According to ML-r2SCAN+U, CdF14In3Mn2 (P-1, triclinic) has a mh of 10.6 mₑ.
At the ML-r2SCAN+rVV10 level, cubic GaP(110) on top of trigonal BaMg2As2(0001) (remark: this method failed a lab check) shows a W_sep of 0.77 J m-2.
According to ML-r2SCAN+rVV10, Hf2N2Po (P-3m1, trigonal) has an estimated band gap of 0.00 eV.
According to an ML model of the study of a defect (r2SCAN, against HSE06's band edges, with one trapped carrier's self-interaction removed), a H interstitial in alumotantite (aluminum tantalate) (remark: further charges may be stable) has a defect formation energy at mid-gap under the most favorable growth conditions of 0.13 eV.